| Compound | Space group | Functional | C33 [GPa] |
|---|---|---|---|
| Ta2V3W2 | C2/m | ML-r2SCAN | 309 |
| Ge2Ta9S6 | P-62m | ML-r2SCAN | 239 |
| Mo6CoZnPr3As | C222 | ML-r2SCAN+rVV10 | 192 |
| Cu(CO)(HSO4) | P21/c | ML-r2SCAN+rVV10 | 45 |
| NbFeMn2O6 | R3 | ML-r2SCAN+U and HSE06 | 227 |
| Zn5PrCa4 | P4/mmm | ML-r2SCAN | 61 |
| IrFe5Sr2Ba2O14 | C2 | ML-r2SCAN+U | 226 |
| Ag7In3Zn7Mg14B4 | Cmmm | ML-r2SCAN | 114 |
| RhCrY2Si2C | Cm | ML-r2SCAN | 213 |
| ZrCr2ZnO6 | R3 | ML-r2SCAN+U | 262 |
| HgBeSe2 | Pna21 | ML-r2SCAN | 114 |
| NiSrTeO6 | P-31c | ML-r2SCAN | 132 |
| FeCuLu2O5 | R3m | ML-r2SCAN+U | 231 |
| Ba4Al2Ga | R-3m | ML-r2SCAN | 35 |
| MnW4Si2 | C2 | ML-r2SCAN | 449 |
| Mg2CaGe2O7 | Cmc21 | ML-r2SCAN | 228 |
| GaCuMnSr | R3m | ML-r2SCAN | 90 |
| BeZn3O4 | Pmn21 | ML-r2SCAN | 255 |
| Mg2AgGe4In | R-3m | ML-r2SCAN | 110 |
| Cr6Ge2CN | P-4m2 | ML-r2SCAN | 256 |
| Ga2MoW5 | P-4m2 | ML-r2SCAN | 492 |
| Ga2CoWY2C | Cm | ML-r2SCAN | 194 |
| CdHf2N | Cmcm | ML-r2SCAN | 273 |
| Ir3AgSi7 | R-3c | ML-r2SCAN | 331 |
| Au3PtIr2Cu6Nb4 | P-3m1 | ML-r2SCAN | 319 |
| Al2Pt5In | I4/mmm | ML-r2SCAN | 269 |
| BiNi4CoSb4 | Cmcm | ML-r2SCAN | 193 |
| MgAgZr | P4/nmm | ML-r2SCAN | 101 |
| Sn2Ga3RhY3 | P-62m | ML-r2SCAN | 160 |
| Ni8ReNb7B8 | Cmcm | ML-r2SCAN | 437 |
| Co6CdAs2P2 | Amm2 | ML-r2SCAN | 270 |
| Mn2WB | Cmcm | ML-r2SCAN | 460 |